- Co3CuSi12 in R-3: ML-DFT (r2SCAN) plasma frequency 3.10 eV
- Rh6Pd3Ni5Al8 in P4/mmm, #123: ML-DFT (r2SCAN) plasma frequency 3.52 eV
- MgHfAlAu in F-43m: ML-DFT (r2SCAN) plasma frequency 4.15 eV
- TiZrSn in P-62m, #189: ML-DFT (r2SCAN) plasma frequency 2.05 eV
- Ag2Ga3Al2Ti9 in P-3m1, #164: ML-DFT (r2SCAN) plasma frequency 2.08 eV
- Pd2GaTi4Zr in P4/mmm, #123: ML-r2SCAN, from the Fermi surface mean plasma frequency 3.05 eV
- Pt2Sr2Ge in Fdd2, #43: ML-DFT (r2SCAN) plasma frequency 1.90 eV
- Ag6CuMg5 in Immm, #71: ML-DFT (r2SCAN) plasma frequency 7.72 eV